Estimates, from a fitted model

# ML-estimated band gap energy [eV]; ML-estimated thermal expansion coefficient [10⁻⁶/K]; ML-estimated enthalpy of formation [eV/atom]; ML-estimated total thermal conductivity [W/m·K]
Tl<sub>2</sub>PdSe<sub>8</sub> is 1.16 16.7 -0.17 0.79
Li<sub>1.8</sub>Ag<sub>0.2</sub>ZnGe<sub>3</sub>S<sub>8</sub> is 2.98 10.8 -0.75 1.6
I-4 Rb2MgSnSe4 is 2.28 25.7 -1.13 0.9
Li<sub>0.8</sub>Na<sub>0.2</sub>Y<sub>3</sub>Cl<sub>2</sub>O<sub>4</sub> is 6.05 14.6 -3.43 2.9
KTbSe<sub>2</sub> is 3.02 16.3 -2.00 2.7
RbAsS3 is 2.38 31.7 -0.63 1.2
SrSn<sub>0.9</sub>Fe<sub>0.1</sub>O<sub>3</sub> is 3.53 9.0 -2.56 3.8
Cs<sub>1.95</sub>Rb<sub>0.05</sub>Cd<sub>3</sub>B<sub>16</sub>O<sub>28</sub> is 4.70 11.3 -2.54 3.2